A fitted model's guesses for materials that may not exist (not calculations)

According to ML-r²SCAN+D4, Ba3Ti2NbS9 (space group P-62m) has a bulk modulus of 55 GPa.

According to ML-r²SCAN+rVV10, amorphous Hf68Al20Y12 oxide (remark: a learned potential made the glass) has a density of 8.02 g/cm³.

At the ML-r2SCAN level, the (010) surface of C2H8INS (space group P21/c) (from the bulk band edges) shows an ionization energy of 5.76 eV.

At the ML-HSE06 + spin-orbit coupling level, Al0.4375Ga0.5625N/In0.125Al0.875N on ZnO(10−10) (remark: this method failed a lab check) shows a hole barrier from the first layer into the second of 0.17 eV.

At the ML-r2SCAN level, Ti3Al2V9N7 (space group P3m1) shows a shear modulus of 149 GPa.

According to ML-r2SCAN, a Pd5Pb3(30-1) slab (space group P2/c) has a work function of 4.33 eV.

At the ML-r2SCAN level, Pt2Ga3Zn (space group Pn-3m) shows a shear modulus of 24.6 GPa.

According to ML-HSE06, Rb4Zr3Te16 (space group R3m) has a predicted band gap of 1.05 eV.

At the ML-r2SCAN level, the a-Al2O3–AlRh interface, interfacial oxygen 7 nm⁻² (remark: a learned potential made the glass; this method failed a lab check) shows an effective work function of 4.91 eV.

According to ML-r²SCAN+rVV10, Bi2TeO6(010) with a SiB3(010) overlayer (remark: this method failed a lab check) has a work of separation of 3.81 J/m².

According to ML-r²SCAN+U, the (211) surface of MgZnO4 (space group I212121) has a surface energy of 1.01 J/m².

According to ML-r2SCAN, Ag2MgGeS4 (space group I-4) (remark: without LO-TO splitting) has a highest zone-center phonon of 380 cm⁻¹.

According to ML-r²SCAN+U, Na7UO6 (space group R3) has an electron effective mass of 0.97 electron masses.

According to ML-r2SCAN, the Th_K–K_Th double antisite in KYTh2O6 (space group P-3m1) (charge: 0) has an energy to exchange two nearby atoms of 2.31 eV.

According to ML-r2SCAN, the Sc_Y–Y_Sc double antisite in ScYLa4Al2 (space group P-6m2) (charge: 0) has an energy to exchange two nearby atoms of -0.15 eV.

At the ML-r2SCAN level, a ScHfRh2(102) slab (space group I4/mmm) shows an adsorption energy of H by r2SCAN of -0.80 eV.

At the ML-HSE06 level, Zr on Er's site in Cs8K3Li4Er3Cl24 (space group Fm-3m) (remark: further charges may be stable; 4f levels left out) shows a transition level above valence band (+1/0) of 3.96 eV.

At the ML-r²SCAN with hybrid band edges level, the a-TbO1.29N0.14/GaAs insulator-semiconductor interface (remark: a learned potential made the glass; this method failed a lab check; 4f levels left out) shows an electron barrier of 1.56 eV.

According to ML-r²SCAN+rVV10 with HSE06 band edges, Al(001) on SrHfO3(001) (orthorhombic perovskite structure) has an electron barrier of 1.30 eV.

At the ML-r2SCAN level, YRu3Al7 (space group P4mm) shows a phonon-limited resistivity at 300 K of 34.2 μΩ cm.

At the ML-r²SCAN+rVV10 with HSE06 band edges level, RbLuSe2(11-20) on top of CuGaSe2(110) shows a valence offset (film less substrate) of -0.44 eV.

According to ML-r²SCAN+rVV10 with HSE06 band edges, RbI(100) on top of HfSe2(0001) has a valence offset (film less substrate) of -0.17 eV.

At the ML-r2SCAN level, SrWNi11 (space group P3) shows a formation energy of 0.03 eV per atom.

According to ML-HSE06, LuCl3 (space group R-3) has a predicted band gap of 6.33 eV.